Surrogate-model predictions

Q: What does ML-predicted r²SCAN+rVV10 give for R-3c AlF3(01-12) on I41/a HfGeO4(001)?
A: The work of separation is 1.53 J/m².

Q: What does ML-predicted r²SCAN+rVV10 give for V3Si(100) grown on MoC(10-10)?
A: The work of separation is 5.18 J/m².

Task: estimate the ML-predicted r²SCAN+rVV10 result for YSb(100) grown on K3Bi(0001) (remark: this method failed a lab check: work of separation).
Answer: work of separation 0.34 J/m²

Task: estimate the ML-predicted r²SCAN+rVV10 result for P-6m2 MoP(0001) on C2/m NbAs2(20-1).
Answer: work of separation 4.13 J/m²

Q: What does ML-predicted r²SCAN+rVV10 give for ScTaO4(110) grown on Ca2AsI(10-14)?
A: The work of separation is 0.88 J/m².

Q: What does ML-predicted r²SCAN+rVV10 give for P63/mmc Dy(0001) on I4/mcm Hf2Ge(101)?
A: The work of separation is 2.73 J/m².

Task: estimate the ML-predicted r²SCAN+rVV10 result for the interface between Ca(111) and NaTaO3(120) (remark: this method failed a lab check: a work of adhesion's change between two substrates).
Answer: work of separation 1.36 J/m²

Q: What does ML-predicted r²SCAN+rVV10 give for Ti5Si3(10-10) grown on Ti2GaN(0001)?
A: The work of separation is 4.67 J/m².

Task: estimate the ML-predicted r²SCAN+rVV10 result for R-3m SrSn2As2(0001) on C2/c YNbO4(010) (remark: this method failed a lab check: work of separation).
Answer: work of separation 0.34 J/m²

Task: estimate the ML-predicted r²SCAN+rVV10 result for Fm-3m ZrN(100) on F-43m SiC(100) (remark: this method failed a lab check: work of separation).
Answer: work of separation 3.55 J/m²

Q: What does ML-predicted r²SCAN+rVV10 give for CuGaSe2(101) grown on cubic CuI(110)?
A: The work of separation is 0.48 J/m².

Q: What does ML-predicted r²SCAN+rVV10 give for PdSi(101) grown on Nb6C5(110)?
A: The work of separation is 3.16 J/m².